Estimated by a model fitted to DFT

Q: What does estimated HSE give for a Fe interstitial defect adjacent to a Na interstitial defect in baddeleyite (ZrO2)?
A: The Eb (Fe_i^{+3} + Na_i^{+1} ⇌ (Fe_i–Na_i)^{+4}, positive if bound) is -0.38 eV.

Task: estimate the ML-HSE result for P on C's site next to interstitial Cr in 4H-SiC [P63mc] (remark: shallow levels aren't counted).
Answer: (+3/+2) defect level above the top of the valence band 0.56 eV